Ca₃C₃Br₂ [Cmcm, No. 63] by ML-HSE06 => predicted band gap 1.9 eV
W₂Bi₂O₉ [P2₁/c, No. 14] by ML-HSE06 => predicted band gap 3.7 eV
Rb2UBr6 [P21/c] by ML-HSE06 => predicted band gap 3.1 eV
ordered Ge₀.₂Si₀.₈C [P6₃mc, No. 186] by ML-G0W0 with spin-orbit coupling => predicted band gap 3.3 eV
Al₄PdTl₄PbSi₄O₁₈ [I4₁/amd, No. 141] by ML-HSE06 => predicted band gap 3.5 eV
Li₇NdP₄Pb₂O₁₉ [C2/c, No. 15] by ML-HSE06 (remark: 4f levels left out) => predicted band gap 4.8 eV
NbPtSbO₆ [Cc, No. 9] by ML-DD-r²SCANH with spin-orbit coupling => predicted band gap 2.4 eV
C₁₂H₁₃O₉Cs [P1̄, No. 2] by ML-HSE06 => predicted band gap 4.5 eV
LiNbV₃P₂Ru [Cmcm, No. 63] by ML-HSE06 => predicted band gap 0.0 eV
Co₂PSn [P4/mmm, No. 123] by ML-HSE06 => predicted band gap 0.0 eV
Na4SiTe4 [P-43m] by ML-HSE06 => predicted band gap 2.1 eV
SnAl₂MgSb₄ [I4̄2m, No. 121] by ML-G0W0 with spin-orbit coupling => predicted band gap 1.2 eV
MgBa₃O₄ [Pmc2₁, No. 26] by ML-HSE06 => predicted band gap 3.8 eV
Lu₂GeWO₈ [I4̄, No. 82] by ML-HSE06 => predicted band gap 4.6 eV
Ti₃Cr₂O₉ [C2/c, No. 15] by ML-HSE06 => predicted band gap 3.2 eV
Pb₂MoSn₇Se₁₃ [P2₁2₁2, No. 18] by ML-HSE06 => predicted band gap 0.5 eV
InTe₇ [P1, No. 1] by ML-G0W0 with spin-orbit coupling => predicted band gap 0.5 eV
ordered LaNdHf₀.₅Ti₀.₅CuO₆ [P2₁/c, No. 14] by ML-HSE06 (remark: 4f levels left out) => predicted band gap 3.3 eV
TiY₂S [Cmcm, No. 63] by ML-HSE06 => predicted band gap 0.0 eV
Ta₂AgS₄ [P3m1, No. 156] by ML-HSE06 => predicted band gap 0.0 eV
GaTbSr₂Ge₂O₉ [Cmcm, No. 63] by ML-HSE06 (remark: 4f levels left out) => predicted band gap 4.7 eV
Ga₃CeSrCl₁₃ [C2/m, No. 12] by ML-HSE06 => predicted band gap 2.9 eV
BeCsSi₃As₅ [P222₁, No. 17] by ML-HSE06+D3 => predicted band gap 1.3 eV
La2Sn2O7 [Fd-3m] by ML-HSE06 => predicted band gap 4.4 eV
Rb3Al2P3 [P21/m] by ML-HSE06 => predicted band gap 2.3 eV
Zn₂Zr₄O [Fd3̄m, No. 227] by ML-HSE06 => predicted band gap 0.0 eV
C₁₃H₁₂O₅ [P2₁, No. 4] by ML-HSE06 => predicted band gap 4.2 eV
NiSi₂₆Sb₂₇ [F4̄3m, No. 216] by ML-HSE06 => predicted band gap 0.1 eV
Y₂GeO₅ [C2/m, No. 12] by ML-GW (G₀W₀@r²SCAN) => predicted band gap 6.4 eV
CoZnTa₁₅ScGe₅ [P4/nmm, No. 129] by ML-HSE06 => predicted band gap 0.0 eV
Bi₅AuSr₈ [I4̄, No. 82] by ML-HSE06 => predicted band gap 0.9 eV
LaRb₂SbSe₄ [P2/m, No. 10] by ML-HSE06 => predicted band gap 1.9 eV